Approximate values from a learned model for known or invented materials:

We ran ML-r²SCAN+rVV10 on BaNb4O6(001) on top of RbTmO2(0001) (remark: this method failed a lab check) and found that its work of separation W_sep is 0.35 J/m^2.
When strontium hafnate (101) on top of magnesium sulfide (100) is calculated with ML-r²SCAN+rVV10 (remark: this method failed a lab check), the work of separation W_sep is 1.49 J/m^2.
We ran ML-r²SCAN+rVV10 on palladium diarsenide (110) on top of InPS4(100) (remark: this method failed a lab check) and found that its work of separation W_sep is 0.62 J/m^2.
We ran ML-r²SCAN+rVV10 on chromium antimonide (10-11) on top of copper germanide (100) (remark: this method failed a lab check) and found that its work of separation W_sep is 2.15 J/m^2.